## SrSi₂O₅ (space group P1̄, triclinic)
ML-r²SCAN results
static εr: 9.3

## Na2ZrO3 (space group C2/m), (20-1) surface
ML-r²SCAN results
ionization potential: 4.80 eV

## SrTe2F10 (space group C2/c)
ML-r2SCAN and r2SCAN+rVV10 results
static εr: 8.7

## Na₇CN₂ (space group P3̄m1, trigonal), (011̄1) slab
ML-RPBE results
E_ads(N) from RPBE: 1.17 eV

## Mg10Ti2Zn3Ag (space group P1), (001) surface
ML-r²SCAN results
surface energy: 0.85 J m-2

## a-Si₀.₆₇Ca₀.₃₃O₀.₇₅N₀.₆₁
ML-r2SCAN+rVV10 results
remark: a learned potential made the glass
dens.: 2.86 g/cc

## Zr2(CN2)N2 (space group P63/mmc)
ML-r²SCAN results
conduction-band effective mass: 0.92 m0

## Fe₂CrSn (space group Fm3̄m, cubic), neutral Fe vacancy defect (v_Fe), Fe-rich limit
ML-r²SCAN results
formation energy: 0.01 eV